# Values estimated by a neural network for materials that may not exist (not simulated directly)

Crystal  Space group  Method  Result
MnPtS4  C2/m  ML-r²SCAN+rVV10  Young's modulus E 66 GPa
Ti₅Fe₃  #123  ML-r2SCAN  maximum plasma frequency 3.86 eV
Hf₆GaB₄  #63  ML-r2SCAN  imaginary part of the interband dielectric function at 0.75 eV 30.3
Sr₂AlIn₆Ga₄Sn₃Pd₁₆  #1  ML-r2SCAN  hyperbolic bandwidth 0.000 eV
Ga₆IrPt₁₀Se₁₄  #25  ML-r²SCAN+rVV10  heat of formation with spin-orbit effects included -0.49 eV atom⁻¹
C₃H₁₀HgZn₃O  #146  ML-r²SCAN+rVV10  E_coh (SOC) 3.27 eV atom⁻¹
Hf2Ni2GeSi  P-6m2  ML-r2SCAN  Young's modulus E 237 GPa
Ba₂MgH₆  #164  ML-r²SCAN shifted to the HSE06 gap  estimated absorption edge offset above Eg 0.394 eV